Estimates from a network trained on simulations:

We ran ML-r2SCAN+U on Mn3Tl4Fe2O13 (P3c1) (remark: without LO-TO splitting) and found that its maximum zone-center phonon frequency (no LO-TO splitting) is 674 cm⁻¹.
When Nb/Ca site exchange in CaNb4O11 (P21) (charge: 0) is calculated with ML-r²SCAN, the antisite pair formation energy (nearby sites) is 2.34 eV.
We ran ML-r²SCAN on Ca15Zn5Ir8Au8 (Cmce) and found that its ωp is 2.03 eV.
When the ZrS2 monolayer/PtTe interface is calculated with ML-r2SCAN+rVV10, the ideal work of separation (unrelaxed) is 0.29 J m⁻².
When Au (001) on a RuO2 (100) substrate is calculated with ML-r2SCAN+rVV10 (remark: this method failed a lab check), the work of interfacial separation per unit area is 1.11 J m⁻².
When Au (111) on a Si-terminated Ti3SiC2 (0001) substrate is calculated with ML-r2SCAN+rVV10 (remark: this method failed a lab check), the work of interfacial separation per unit area is 2.61 J m⁻².
We ran ML-r²SCAN on TmAlGe2 (P4/mmm) and found that its ΔHf is -0.42 eV/atom.
When the point defect V_{O}⁰ in TlHoO2 (R-3m) (O-rich) is calculated with ML-r²SCAN, the E_form is 5.46 eV.
We ran ML-HSEsol on Ag16Al15SbTe8S24 (P1) and found that its estimated band gap is 2.10 eV.
When the interface of GaAs1−xSbx (x = 0.3125) with GaAs1−xPx (x = 0.5) (substrate: InP(110)) is calculated with ML-HSE06 + SOC (remark: this method failed a lab check), the conduction-band edge of GaAs0.5P0.5 above that of GaAs0.6875Sb0.3125 is -0.02 eV.
When Na2Li3Y5C10N20 (Pnma) is calculated with ML-HSE06 with spin-orbit coupling where it matters, averaged at 300 K, over all directions, the avg. mh* at the HSE06 level is 2.37 m_e.
When Zn5Ga8Fe5Ru (Pmm2) is calculated with ML-r²SCAN (remark: without LO-TO splitting), the maximum zone-center phonon frequency (no LO-TO splitting) is 291 cm⁻¹.